Surrogate-model predictions

Calculations on Lu on the Si sublattice immediately neighbouring F on the O sublattice in α-quartz SiO2 (P3221) with ML-HSE06 (remark: shallow levels aren't counted) yield a 0/-2 level relative to the VBM of 6.51 eV.

With ML-estimated HSE06, we obtain for Ga on Zr's site next to Te on O's site in HfZrO4 (Pc) (an ordered alloy) (remark: shallow levels aren't counted) a thermodynamic +3/+1 level above the valence band of 1.68 eV.

Calculations on a complex of interstitial iron and an extra, interstitial hydrogen atom in quartz-type GeO2 with estimated HSE06 (remark: shallow levels aren't counted) yield a E(+2/+1) − E_VBM of 2.54 eV.

Calculations on an As_Hf substitution paired with a Cr interstitial in monoclinic HfO2 with surrogate HSE06 (remark: shallow levels aren't counted) yield a transition level above valence band (-1/-2) of 4.61 eV.